Estimated by a model fitted to DFT

[estimated r²SCAN+rVV10] cubic BP(100)/orthorhombic MgB4(101) junction: work of separation = 3.32 J/m²
[estimated r²SCAN+rVV10] orthorhombic Bi2TeO6(110)/tetragonal ZnCN2(100) junction: work of separation = 1.14 J/m²
[estimated r²SCAN+rVV10] cubic LuMg(100)/orthorhombic Ag2BaSnSe4(001) junction (remark: this method failed a lab check: work of separation): work of separation = 3.19 J/m²
[estimated r²SCAN+rVV10] cubic TaIr3(100)/tetragonal Sr4As2O(001) junction (remark: this method failed a lab check: work of separation): work of separation = 1.85 J/m²
[estimated r²SCAN+rVV10] rhombohedral Bi3Se4(0001)/cubic PtAl(111) junction: work of separation = 1.45 J/m²
[estimated r²SCAN+rVV10] tetragonal Ni3P(110)/orthorhombic KO(010) junction (remark: this method failed a lab check: work of separation): work of separation = 0.57 J/m²
[estimated r²SCAN+rVV10] hexagonal Nb2GaC(10-10)/cubic ZrMo2(110) junction: work of separation = 3.52 J/m²
[estimated r²SCAN+rVV10] tetragonal Y2Ge2O7(001)/tetragonal Ba2HfS4(001) junction: work of separation = 0.87 J/m²
[estimated r²SCAN+rVV10] I41/a CaWO4(001) on Pmc21 AlGaN2(100) [wurtzite (11-20)]: work of separation = 2.36 J/m²
[estimated r²SCAN+rVV10] tetragonal TiAlN2(001) [rock salt (100)]/rhombohedral Ti8C5(01-12) junction: work of separation = 4.9 J/m²
[estimated r²SCAN+rVV10] C2/m TiO(201) on I4/mmm In(001): work of separation = 1.63 J/m²
[estimated r²SCAN+rVV10] orthorhombic ScSi(010)/rhombohedral YOF(0001) junction (remark: this method failed a lab check: work of separation): work of separation = 0.68 J/m²
[estimated r²SCAN+rVV10] L12 HfIr3(110)/tetragonal TiAl3(112) junction: work of separation = 5.01 J/m²
[estimated r²SCAN+rVV10] cubic BaSnO3(100)/rhombohedral CuFeO2(01-12) junction: work of separation = 2.07 J/m²
[estimated r²SCAN+rVV10] cubic Cs2TeCl6(110)/orthorhombic YAlO3(001) junction: work of separation = 0.41 J/m²
[estimated r²SCAN+rVV10] Pm-3n Cr3Si(111) on R-3m As(0001): work of separation = 2.9 J/m²